Properties predicted by machine learning (not first-principles results):

Crystal, Symmetry, Case, Method, Remark, Result
TiPt3, P63/mmc, "Pt and Ti on each other's sites, charge: 0", ML-r²SCAN, -, energy to exchange two nearby atoms 2.2 eV
FeIr gate electrode on a-SiO2, -, -, ML-r²SCAN, a learned potential made the glass; this method failed a lab check, effective work function 4.6 eV
ScSi, Cmcm, -, ML-r²SCAN, -, plasma frequency 4.0 eV
Na2CdSiO4, Pmn2_1, -, ML-HSE, -, estimated band gap 4.0 eV